Surrogate-model predictions

FeRh (100)/TaMoN (001) | estimated r2SCAN+rVV10 | work of separation 3.32 J/m²
SrGa$_4$ (101)/CuInO$_2$ (11$\bar{2}$0) | estimated r2SCAN+rVV10 (remark: this method failed a lab check: work of separation) | work of separation 1.55 J/m²
Ta$_5$Ge$_3$ (101)/Pt$_2$Ge (11$\bar{2}$1) | estimated r2SCAN+rVV10 | work of separation 3.57 J/m²
Nb$_3$Pt (110)/CuSe$_2$ (010) | estimated r2SCAN+rVV10 | work of separation 3.89 J/m²
BaNbO$_3$ (100)/ThRh$_3$ (111) | estimated r2SCAN+rVV10 | work of separation 2.45 J/m²
Ru (10$\bar{1}$1)/ScAl$_3$ (111) | estimated r2SCAN+rVV10 | work of separation 4.76 J/m²
Pm-3n Nb3Au(100) on I4/mcm Ir3Si(001) | estimated r2SCAN+rVV10 | work of separation 5.57 J/m²
CsICl$_2$ (12$\bar{3}$2)/Ca$_2$GeO$_4$ (100) | estimated r2SCAN+rVV10 | work of separation 0.48 J/m²
Pm-3m ThRh3(110) on P63/mmc SrCuAs(10-12) | estimated r2SCAN+rVV10 (remark: this method failed a lab check: work of separation) | work of separation 2.71 J/m²
P21/c LaVO4(001) on I-42d CuInS2(101) | estimated r2SCAN+rVV10 | work of separation 0.6 J/m²
P21/c MoO2(10-1) on I4/mmm Ba2ZrO4(110) | estimated r2SCAN+rVV10 (remark: this method failed a lab check: work of separation) | work of separation 1.56 J/m²
NiSi (001)/NbGe$_2$ (10$\bar{1}$1) | estimated r2SCAN+rVV10 | work of separation 2.98 J/m²
VTc (111)/cubic ZrO$_2$ (110) | estimated r2SCAN+rVV10 (remark: this method failed a lab check: work of separation) | work of separation 2.7 J/m²
Tm (10$\bar{1}$0)/Zr$_2$Si (001) | estimated r2SCAN+rVV10 | work of separation 3.12 J/m²
P21/m TiS3(001) on P42/mnm RuIn3(101) | estimated r2SCAN+rVV10 | work of separation 0.96 J/m²
La$_2$O$_2$Se (0001)/TiS$_2$ (0001) | estimated r2SCAN+rVV10 | work of separation 0.52 J/m²
SiC$_2$N$_4$ (100)/RbCl (110) | estimated r2SCAN+rVV10 | work of separation 0.62 J/m²
WC (10$\bar{1}$0)/ZnTe (100) | estimated r2SCAN+rVV10 (remark: this method failed a lab check: work of separation) | work of separation 0.82 J/m²
Pnma Ir3Si4(100) on Fm-3m Al(100) | estimated r2SCAN+rVV10 | work of separation 2.72 J/m²
Ni(111) on Mo-ended MoB2(0001) (rhombohedral MoB2 structure) | estimated r2SCAN+rVV10 (remark: this method has passed no lab check, and failed one on pairs that react) | work of separation 4.84 J/m²
VIr$_3$ (100)/TbMg (111) | estimated r2SCAN+rVV10 | work of separation 4.19 J/m²
Ti$_2$GaN (0001)/Sm$_2$O$_2$S (0001) | estimated r2SCAN+rVV10 (remark: this method failed a lab check: work of separation) | work of separation 2.74 J/m²
R-3m Bi3Se4(0001) on Pm-3m VRh3(100) | estimated r2SCAN+rVV10 | work of separation 2.94 J/m²
Fd-3m LuRh2(100) on I4/mmm TiGa3(112) | estimated r2SCAN+rVV10 | work of separation 3.79 J/m²
NbC (100)/Ag (110) | estimated r2SCAN+rVV10 | work of separation 1.57 J/m²
W$_2$C (101)/MoSi$_2$ (101) | estimated r2SCAN+rVV10 | work of separation 3.99 J/m²
TiC (100)/Lu$_2$Ti$_2$O$_7$ (100) | estimated r2SCAN+rVV10 (remark: this method failed a lab check: work of separation) | work of separation 0.99 J/m²
V$_3$Sn (100)/CaAg (010) | estimated r2SCAN+rVV10 | work of separation 1.94 J/m²
MgCu$_2$ (110)/PdAs$_2$ (110) | estimated r2SCAN+rVV10 | work of separation 2.32 J/m²
Im-3m Fe(110) on Pnma CaZrO3(001) | estimated r2SCAN+rVV10 (remark: this method failed a lab check: work of separation) | work of separation 1.73 J/m²
LuRh$_2$ (110)/YZn (100) | estimated r2SCAN+rVV10 | work of separation 4.08 J/m²
SrPd$_5$ (0001)/TiAl$_3$ (001) | estimated r2SCAN+rVV10 | work of separation 5.09 J/m²